Formula  Functional  Remark  Electron Schottky barrier [eV]
rhombohedral BaTiO3 (11-20) contacted by cubic NbO (100)  ML-r²SCAN+rVV10 with HSE06 band edges  this method failed a lab check  0.3
kesterite-type Cu2ZnSnS4 (100) contacted by hexagonal Ti (0001)  ML-r²SCAN+rVV10 with HSE06 band edges  this method failed a lab check  0.4
rhombohedral Bi2Te3 (0001) contacted by trigonal TiSe2 (0001)  ML-r²SCAN+rVV10 with HSE06 band edges  this method failed a lab check  0.0
P63/mmc AuSn(0001) on P-3m1 CaZn2P2(0001)  ML-r²SCAN+rVV10 with HSE06 band edges  this method failed a lab check  1.0
P63/mmc Ho(10-11) on P42/mnm ZnSb2O6(100)  ML-r²SCAN+rVV10 with HSE06 band edges  this method failed a lab check; 4f levels left out  -0.6
tetragonal CsN3 (112) contacted by hexagonal TaSi2 (10-10)  ML-r²SCAN+rVV10 with HSE06 band edges  this method failed a lab check  1.7
cubic Ca3BiN (110) contacted by pyrite CuS2 (110)  ML-r²SCAN+rVV10 with HSE06 band edges  this method failed a lab check  1.1
hexagonal Li3P (0001) contacted by rhombohedral Zr3O (0001)  ML-r²SCAN+rVV10 with HSE06 band edges  this method failed a lab check  -0.3
cubic GeF2 (110) contacted by B1 HoAs (100)  ML-r²SCAN+rVV10 with HSE06 band edges  this method failed a lab check; 4f levels left out  1.5
Fm-3m HfN(100) on Pnma Sb2S3(100)  ML-r²SCAN+rVV10 with HSE06 band edges  this method failed a lab check  0.4
R-3m Pt3Te4(0001) on Im-3 IrSb3(110)  ML-r²SCAN+rVV10 with HSE06 band edges  this method failed a lab check  0.7
hexagonal AlN (10-10) contacted by NiAs-type RhTe (10-10)  ML-r²SCAN+rVV10 with HSE06 band edges  this method failed a lab check  3.3
tetragonal SnO2 (100) contacted by hexagonal Co (0001), fit 3  ML-r²SCAN+rVV10 with HSE06 band edges  this method failed a lab check  -0.2
trigonal CaSb2O6 (10-12) contacted by cubic PtAl (100)  ML-r²SCAN+rVV10 with HSE06 band edges  this method failed a lab check  0.7
Pbcn W2C(010) on P31c Si3N4(10-10)  ML-r²SCAN+rVV10 with HSE06 band edges  this method failed a lab check  3.8
B3 AlSb (110) contacted by monoclinic Ni3Sn4 (001)  ML-r²SCAN+rVV10 with HSE06 band edges  this method failed a lab check  1.0
cubic CdTe (110) contacted by H-phase Ti2AlN (0001)  ML-r²SCAN+rVV10 with HSE06 band edges  this method failed a lab check  -0.2
P63/mmc Re(10-10) on F-43m CuI(110)  ML-r²SCAN+rVV10 with HSE06 band edges  this method failed a lab check  1.5
marcasite-type OsSb2 (010) contacted by monoclinic MoO2 (10-1)  ML-r²SCAN+rVV10 with HSE06 band edges  this method failed a lab check  0.1
rhombohedral NiTiO3 (0001) contacted by cubic YZn (110)  ML-r²SCAN+rVV10 with HSE06 band edges  this method failed a lab check  0.8
PuBr3-type DyCl3 (001) contacted by cubic LaZn (110)  ML-r²SCAN+rVV10 with HSE06 band edges  this method failed a lab check; 4f levels left out  0.3
cubic CrN (100) contacted by rhombohedral B13C2 (01-12)  ML-r²SCAN+rVV10 with HSE06 band edges  this method failed a lab check  0.5
P4/mmm BaNb7O9(001) on Imma SiB3(010)  ML-r²SCAN+rVV10 with HSE06 band edges  this method failed a lab check  0.9
P6/mmm YGa2(11-20) on P-4m2 AlInP2(001) [zincblende (100)], fit 2  ML-r²SCAN+rVV10 with HSE06 band edges  this method failed a lab check  1.1
Pm-3m NbRh3(110) on R-3m BaTiF6(10-10)  ML-r²SCAN+rVV10 with HSE06 band edges  this method failed a lab check  0.5
P-3m1 PtSe2(0001) on P-3m1 HfSe2(0001)  ML-r²SCAN+rVV10 with HSE06 band edges  this method failed a lab check  0.3
P4/nmm HfSiS(001) on Amm2 BaTiO3(100)  ML-r²SCAN+rVV10 with HSE06 band edges  this method failed a lab check  1.3
B1 KF (100) contacted by tetragonal MoSi2 (001)  ML-r²SCAN+rVV10 with HSE06 band edges  this method failed a lab check  3.2
cubic ZnSe (110) contacted by cubic YSe (100)  ML-r²SCAN+rVV10 with HSE06 band edges  this method failed a lab check  0.5
corundum-type Cr2O3 (01-12) contacted by orthorhombic Pd2B (010)  ML-r²SCAN+rVV10 with HSE06 band edges  this method failed a lab check  2.0
K2NiF4-type Ba2ZrS4 (001) contacted by hexagonal Mg (10-10)  ML-r²SCAN+rVV10 with HSE06 band edges  this method failed a lab check  -0.8
orthorhombic Sc2S3 (001) contacted by hexagonal C (0001)  ML-r²SCAN+rVV10 with HSE06 band edges  this method failed a lab check  0.7